Estimates for ideal, clean interfaces

surrogate r2SCAN+rVV10 run on cuprite Cu2O(110) deposited on tetragonal Ba2SnO4(001) finished: W_sep = 1.6 J/m^2
surrogate r2SCAN+rVV10 run on P42/mnm CrO2(101) on P21/m TaSe3(001) finished: W_sep = 0.7 J/m^2
surrogate r2SCAN+rVV10 run on Pm-3m TiIr3(110) on R-3c LaAlO3(0001) (remark: this method failed a lab check: work of separation) finished: W_sep = 1.6 J/m^2
surrogate r2SCAN+rVV10 run on hexagonal Ho(0001) deposited on TiSi2(111) [Fddd] finished: W_sep = 3.1 J/m^2
surrogate r2SCAN+rVV10 run on D03 Fe3Al(110) deposited on cubic RbF(100) (remark: this method failed a lab check: work of separation) finished: W_sep = 0.5 J/m^2
surrogate r2SCAN+rVV10 run on TaN(10-10) [P-62m] deposited on tetragonal Cu2ZnSiTe4(103) (remark: this method failed a lab check: work of separation) finished: W_sep = 2.2 J/m^2
surrogate r2SCAN+rVV10 run on fcc Cu(110) deposited on B2 YAg(100) finished: W_sep = 3.5 J/m^2
surrogate r2SCAN+rVV10 run on orthorhombic W2C(101) deposited on hexagonal Nb2AlC(10-10) finished: W_sep = 4.3 J/m^2
surrogate r2SCAN+rVV10 run on W(110) in contact with N-terminated ε-Fe2N-type Ta2N(11−21) (remark: this method has passed no lab check, and failed one on pairs that react) finished: W_sep = 3.9 J/m^2
surrogate r2SCAN+rVV10 run on Ga(010) in contact with C(111) (diamond type) (remark: this method failed its lab check) finished: W_sep = 1.1 J/m^2
surrogate r2SCAN+rVV10 run on rhombohedral Ni3S2(10-11) deposited on SiC(110) [F-43m] (remark: this method failed a lab check: work of separation) finished: W_sep = 1.8 J/m^2
surrogate r2SCAN+rVV10 run on tetragonal GeO2(110) deposited on cubic ZnSe2(110) finished: W_sep = 1 J/m^2
surrogate r2SCAN+rVV10 run on hexagonal NdGa2(10-11) deposited on hcp Lu(0001) finished: W_sep = 2.6 J/m^2
surrogate r2SCAN+rVV10 run on Cmc21 Rb2S3(100) on P21/m HfSe3(001) finished: W_sep = 0.3 J/m^2
surrogate r2SCAN+rVV10 run on cubic ZnSe(100) deposited on tetragonal Ga2AsP(001) [zincblende (100)] finished: W_sep = 1.3 J/m^2
surrogate r2SCAN+rVV10 run on Im-3m Ta(111) on P4/mmm TiAl(110) finished: W_sep = 3.6 J/m^2
surrogate r2SCAN+rVV10 run on P-421c Pd4Se(100) on Cmcm NiB(110) finished: W_sep = 3.5 J/m^2
surrogate r2SCAN+rVV10 run on L12 CuAu3(111) deposited on α-SnWO4(010) (remark: this method failed a lab check: work of separation) finished: W_sep = 0.8 J/m^2
surrogate r2SCAN+rVV10 run on Tl(0001) in contact with fluorite-type CeO2(111) (remark: this method failed a lab check: a work of adhesion's change between two substrates) finished: W_sep = 0.7 J/m^2
surrogate r2SCAN+rVV10 run on monoclinic HfTe3(001) deposited on delafossite PtCoO2(0001) finished: W_sep = 2.9 J/m^2
surrogate r2SCAN+rVV10 run on orthorhombic RuB2(100) deposited on hexagonal Ti(10-10) finished: W_sep = 6.1 J/m^2
surrogate r2SCAN+rVV10 run on olivine-type BeAl2O4(100) deposited on tetragonal Si3Ge(210) [diamond structure (310)] finished: W_sep = 1.9 J/m^2
surrogate r2SCAN+rVV10 run on cubic CoSi2(110) deposited on monoclinic ScTaO4(110) (remark: this method failed a lab check: work of separation) finished: W_sep = 1.1 J/m^2
surrogate r2SCAN+rVV10 run on Ca(111) in contact with Co-terminated FeSi-type CoSi(111) (remark: this method has passed no lab check, and failed one on pairs that react) finished: W_sep = 2.3 J/m^2
surrogate r2SCAN+rVV10 run on tetragonal Cr5B3(001) deposited on cubic GaP(100) (remark: this method failed a lab check: work of separation) finished: W_sep = 4 J/m^2
surrogate r2SCAN+rVV10 run on rhombohedral RbLaS2(10-14) deposited on rhombohedral RbSmSe2(10-14) finished: W_sep = 0.9 J/m^2
surrogate r2SCAN+rVV10 run on rhombohedral NdAlO3(10-14) deposited on half-Heusler TaRuSb(110) finished: W_sep = 1.7 J/m^2
surrogate r2SCAN+rVV10 run on Bi(0001) in contact with cuprite-type Cu2O(111) (remark: this method failed a lab check: a work of adhesion's change between two substrates) finished: W_sep = 0.8 J/m^2
surrogate r2SCAN+rVV10 run on Pm-3n Cr3Si(110) on R-3m KLaS2(10-14) (remark: this method failed a lab check: work of separation) finished: W_sep = 1.7 J/m^2
surrogate r2SCAN+rVV10 run on Al(111) on GeO2(101) (rutile structure) (remark: this method failed a lab check: a work of adhesion's change between two substrates) finished: W_sep = 2.4 J/m^2
surrogate r2SCAN+rVV10 run on rhombohedral SbI3(0001) deposited on rhombohedral RbNdS2(0001) finished: W_sep = 0.3 J/m^2
surrogate r2SCAN+rVV10 run on orthorhombic FeB(001) deposited on tetragonal NbP(101) finished: W_sep = 3.2 J/m^2